# Properties predicted by machine learning for real and hypothetical materials

ML-r²SCAN+rVV10 with HSE06 band edges predicts that a film of Zn(0001) on SnO2-terminated cubic perovskite-type BaSnO₃(001) has an electron injection barrier of -0.11 eV.

ML-r²SCAN+rVV10 with HSE06 band edges predicts that a film of In(101) on γ-LiAlO2-type LiAlO₂(100) has an electron injection barrier of 2.12 eV.

ML-r²SCAN+rVV10 with HSE06 band edges gives a film of Zn(0001) on Al-terminated γ-LiAlO2-type LiAlO₂(101) an electron injection barrier of 2.74 eV.

ML-r²SCAN+rVV10 with HSE06 band edges gives a film of Ta(110) on rhombohedral perovskite-type LaAlO₃(10−10) an electron injection barrier of 1.38 eV.